Learned estimates of DFT results for materials that may not exist

When SnAu3Al5 in Imm2 is calculated with ML-r2SCAN, quasi-harmonic to first order, the r2SCAN-calculated average linear thermal expansivity at T = 300 K is 10 ppm/K.
We ran ML-r2SCAN, quasi-harmonic to first order on TaTi5Si2B6 in R3m and found that its r2SCAN-calculated average linear thermal expansivity at T = 300 K is 6 ppm/K.
When TaNbCrRu in F-43m is calculated with ML-r2SCAN, quasi-harmonic to first order, the r2SCAN-calculated average linear thermal expansivity at T = 300 K is 6 ppm/K.
We ran ML-r2SCAN+rVV10, quasi-harmonic to first order on Al3Zn2GaGe2N8 in P21 and found that its r2SCAN-calculated average linear thermal expansivity at T = 300 K is 4 ppm/K.
We ran ML-r2SCAN, quasi-harmonic to first order on GaSc2V3O12 in C2 and found that its r2SCAN-calculated average linear thermal expansivity at T = 300 K is 6 ppm/K.
We ran ML-DFT (r2SCAN) on ordered GaAs0.875Sb0.125 in F-43m and found that its α_V/3 at 300 K is 7 ppm/K.
When Ag2Dy3AsTe4 in R3 is calculated with ML-r2SCAN+rVV10, quasi-harmonic to first order, the r2SCAN-calculated average linear thermal expansivity at T = 300 K is 14 ppm/K.
We ran ML-DFT (r2SCAN) on LaCu2Sn2 in P42/nnm and found that its α_V/3 at 300 K is 14 ppm/K.
When Nd2PdPb in I4/mcm is calculated with ML-DFT (r2SCAN), the α_V/3 at 300 K is 15 ppm/K.
When SrO2 (strontium dioxide) in I4/mmm is calculated with ML-DFT (r2SCAN), the α_V/3 at 300 K is 22 ppm/K.
We ran ML-r2SCAN, quasi-harmonic to first order on Mg2WO5 in Cmcm and found that its r2SCAN-calculated average linear thermal expansivity at T = 300 K is 11 ppm/K.
We ran ML-r2SCAN, quasi-harmonic to first order on Dy2Sn3Ge3Pd in I-4m2 and found that its r2SCAN-calculated average linear thermal expansivity at T = 300 K is 15 ppm/K.